| crystal | functional | remark | W_sep [J m-2] |
|---|---|---|---|
| R-3m KHoS2(10-11) on Pbca HfO2(010) | ML-r2SCAN+rVV10 | this method failed a lab check | 0.9 |
| C2/m titanium monoxide (20-1) covered by P-31m ditantalum nitride (0001) | ML-r2SCAN+rVV10 | this method failed a lab check | 3.5 |
| I4/mcm CsN3(110) on Fm-3m CaO(100) | ML-r2SCAN+rVV10 | this method failed a lab check | 0.3 |
| Fd-3m bismuth stannate (110) covered by Fm-3m calcium fluoride (110) | ML-r2SCAN+rVV10 | this method failed a lab check | 0.7 |
| I-4 Cu2ZnGeTe4(001) covered by P4_2/mnm magnesium fluoride (110) | ML-r2SCAN+rVV10 | this method failed a lab check | 0.3 |
| R-3c rhodium trifluoride (01-12) covered by Immm RbO(001) | ML-r2SCAN+rVV10 | this method failed a lab check | 1.0 |
| P4_2/mnm tin dioxide (100) covered by P6_3/mmc Ti2GaC(0001) | ML-r2SCAN+rVV10 | this method failed a lab check | 5.6 |
| P4_2/mnm tin dioxide (100) covered by P6_3/mmc trititanium aluminide (10-10) | ML-r2SCAN+rVV10 | this method failed a lab check | 5.1 |
| P-62m CaAgAs(10-10) covered by Fm-3m xenon(111) | ML-r2SCAN+rVV10 | this method failed a lab check | 0.2 |
| I4_1md tantalum phosphide (001) covered by P6_3/mmc ruthenium(0001) | ML-r2SCAN+rVV10 | this method failed a lab check | 5.7 |
| Fd-3m silicon(100) covered by Fm-3m scandium antimonide (100), coincidence cell 3 | ML-r2SCAN+rVV10 | this method failed a lab check | 1.3 |
| P-3m1 CaZn2P2(10-11) covered by R-3m yttrium oxyfluoride (0001) | ML-r2SCAN+rVV10 | this method failed a lab check | 0.4 |
| P6/mmm scandium diboride (11-20) covered by I4/mmm Y2BiO2(001) | ML-r2SCAN+rVV10 | this method failed a lab check | 2.6 |
| P-3m1 BaMg2As2(0001) covered by I4/mcm RhSn2(110) | ML-r2SCAN+rVV10 | this method failed a lab check | 1.0 |
| Cmcm Pd3S(001) covered by I4_1/amd tin(101) | ML-r2SCAN+rVV10 | this method failed a lab check | 2.6 |
| I4/mmm VNi3(112) covered by Fm-3m magnesium sulfide (100) | ML-r2SCAN+rVV10 | this method failed a lab check | 1.9 |
| P-3m1 Sb2Te(0001) covered by Fm-3m yttrium dodecaboride (110) | ML-r2SCAN+rVV10 | this method failed a lab check | 1.1 |
| Pnma CaZrO3(010) on P-43m Cu3VSe4(100) | ML-r2SCAN+rVV10 | this method failed a lab check | 1.0 |
| Cmcm Ni3AlN(010) covered by Fm-3m scandium arsenide (100) | ML-r2SCAN+rVV10 | this method failed a lab check | 2.2 |
| Fm-3m SrF2(110) on I-42d CuGaSe2(110) | ML-r2SCAN+rVV10 | this method failed a lab check | 0.6 |
| F-43m aluminum phosphide (110) covered by Pm-3m NdHg(110) | ML-r2SCAN+rVV10 | this method failed a lab check | 1.8 |
| Fdd2 silver(III) oxide (010) covered by I4/mmm indium(001) | ML-r2SCAN+rVV10 | this method failed a lab check | 5.4 |
| I4/mcm Mo5Si3(110) on P63/m Si3N4(10-10) | ML-r2SCAN+rVV10 | this method failed a lab check | 3.0 |
| P3_121 tellurium(10-10) covered by Pnnm nickel diantimonide (101) | ML-r2SCAN+rVV10 | this method failed a lab check | 0.6 |
| Fm-3m barium fluoride (110) covered by Fm-3m calcium(111) | ML-r2SCAN+rVV10 | this method failed a lab check | 0.6 |
| F-43m boron phosphide (111)A covered by I4/mmm Sm2O2Te(101), coincidence cell 2 | ML-r2SCAN+rVV10 | this method failed a lab check | 1.3 |
| P6_3/mmc lutetium(0001) covered by I4_1md niobium phosphide (103) | ML-r2SCAN+rVV10 | this method failed a lab check | 3.6 |
| P21/c LaTaO4(100) on Pm-3n Nb3Au(100), fit 3 | ML-r2SCAN+rVV10 | this method failed a lab check | 2.1 |
| R-3m CdCN2(11-20) on R-3c AlF3(11-20), fit 2 | ML-r2SCAN+rVV10 | this method failed a lab check | 0.8 |
| I4/mcm dicobalt boride (101) covered by P-3m1 MgAl2C2(0001) | ML-r2SCAN+rVV10 | this method failed a lab check | 2.9 |
| P6_3mc zinc oxide (10-10) covered by Fm-3m platinum(111) | ML-r2SCAN+rVV10 | this method failed a lab check | 1.8 |
| P2/c BNbO4(010) covered by Fm-3m potassium chloride (100) | ML-r2SCAN+rVV10 | this method failed a lab check | 0.3 |